Estimates, from a fitted model

Columns: ML-estimated Debye characteristic temperature [K]; ML-estimated formation energy [eV/atom]; ML-estimated melting point [K]; ML-estimated Young's modulus [gigapascals]
Ir2La2O7 390 -2.3 1832 180
Pt2K 220 -0.26 1530 120
Nb2MgSi 400 -0.40 1915 200
Ru4LaBr12 160 -0.8 780 31
Ir3Ga2Sr (#191) 310 -0.51 1970 200
Li12GeSn8O4 320 -1.0 970 69
YAs12Os4 360 -0.40 1670 200
Fe0.49Ni0.51 430 -0.06 1704 200